Machine-learning estimates for materials that may not exist

Calculations on the neutral Ti vacancy (VTi) in titanium niobium oxide (P1, No. 1) (Ti-rich) with ML-r²SCAN yield a formation enthalpy of 13.55 eV.

With ML-r2SCAN+rVV10, we obtain for bilayer Re3Se4Cl (remark: this method failed a lab check) an ideal work of separation of 0.339 J m-2.

With ML-r²SCAN, we obtain for CaY6BPd2Au5 (C2/m, No. 12) a Drude plasma energy ħΩ_p of 2.70 eV.

With ML-r2SCAN+rVV10 with HSE06 band edges, we obtain for Fm-3m SrS (100) covered by P6_3/mmc Ti2AlC (0001) (remark: this method failed a lab check) a ΦBn of 0.05 eV.

With ML-HSE, we obtain for Rb3FeO3 (C2/m) an electronic contribution to the dielectric constant of 3.01.

With ML-HSE06 + SOC, we obtain for the interface of GaAs1−xPx (x = 0.125) with In0.1875Al0.625Ga0.1875As grown on Si(110) (remark: this method failed a lab check) a conduction band offset of In0.1875Al0.625Ga0.1875As with respect to GaAs0.875P0.125 of -0.25 eV.

Calculations on AgLi11Ge6B60 (P4/mmm, No. 123) with ML-r²SCAN yield a modulus of rigidity (G) of 122 GPa.

Calculations on ZrTiCo4 (F-43m) with ML-r²SCAN yield a predicted energy band gap of 0.00 eV.

With ML-r²SCAN, we obtain for SiO2/HfO2 (amorphous, oxide dipole layer with Ba/Ga = 50/50) (remark: a learned potential made the glass; this method failed a lab check; the HfO2 is largely crystalline) a threshold voltage shift of -0.747 V.

With ML-r²SCAN, we obtain for PdRb2F6 (Fm-3m, No. 225) a bulk modulus K of 20.1 GPa.

Calculations on a (010) slab of MgP2 (Pna2_1, No. 33) (from the bulk band edges) with ML-HSE yield an E_vac − E_VBM of 5.19 eV.

With ML-r²SCAN, we obtain for a neutral Au vacancy in CuAuBi3 (P21/m) (Au-rich) a formation enthalpy of 0.48 eV.